Surrogate-model predictions

We ran estimated r2SCAN+rVV10 on P$\bar{6}$m2 TaN(10$\bar{1}$0) on R$\bar{3}$m Cs$_{2}$O(10$\bar{1}$4) (remark: this method failed a lab check: work of separation) and found that its work of separation per unit area is 0.75 J/m^2.
We ran estimated r2SCAN+rVV10 on I$\bar{4}$3d Y$_{2}$C$_{3}$(110) on Pm$\bar{3}$m CsPbBr$_{3}$(100) (remark: this method failed a lab check: work of separation) and found that its work of separation per unit area is 1.32 J/m^2.
When P6/mmm ThIr$_{5}$(0001) on P6$_{3}$mc BeO(0001)A is calculated with estimated r2SCAN+rVV10 (remark: this method failed a lab check: work of separation), the work of separation per unit area is 1.93 J/m^2.
We ran estimated r2SCAN+rVV10 on Imm2 Cu$_{2}$GeTe$_{3}$(010) on I4/mmm Bi$_{2}$O$_{2}$Se(103) (remark: this method failed a lab check: work of separation) and found that its work of separation per unit area is 0.49 J/m^2.
We ran estimated r2SCAN+rVV10 on I$\bar{4}$2d CuInS$_{2}$(110) on Pnma GdAlO$_{3}$(001) and found that its work of separation per unit area is 1.4 J/m^2.
When Im$\bar{3}$m W(110) on R$\bar{3}$m Bi(0001) is calculated with estimated r2SCAN+rVV10, the work of separation per unit area is 1.5 J/m^2.
When Pnma PdGe(011) on P6$_{3}$/mmc Ta$_{4}$AlC$_{3}$(0001) is calculated with estimated r2SCAN+rVV10, the work of separation per unit area is 3.29 J/m^2.
We ran estimated r2SCAN+rVV10 on R$\bar{3}$m KErS$_{2}$(0001) on P$\bar{3}$m1 La$_{2}$O$_{3}$(0001) and found that its work of separation per unit area is 0.29 J/m^2.
When Pnma BiF$_{3}$(010) on R$\bar{3}$m Sb$_{2}$Te$_{3}$(0001) is calculated with estimated r2SCAN+rVV10, the work of separation per unit area is 0.24 J/m^2.
When P6$_{3}$/mmc GaS(0001) on R$\bar{3}$m Ge$_{4}$As$_{2}$Te$_{7}$(0001) is calculated with estimated r2SCAN+rVV10, the work of separation per unit area is 0.23 J/m^2.
We ran estimated r2SCAN+rVV10 on P6/mmm LaGa$_{2}$(10$\bar{1}$1) on F$\bar{4}$3m NbFeSb(110) (remark: this method failed a lab check: work of separation) and found that its work of separation per unit area is 2.61 J/m^2.
We ran estimated r2SCAN+rVV10 on Fm$\bar{3}$m Rb$_{2}$S(111) on Fm$\bar{3}$m RbF(100) and found that its work of separation per unit area is 0.19 J/m^2.